Estimates from a network trained on simulations for materials that may not exist (not calculations).

Y₃Mg₂Sb₃O₁₄ (R3̄m) by ML-r²SCAN -> predicted band gap 3.66 eV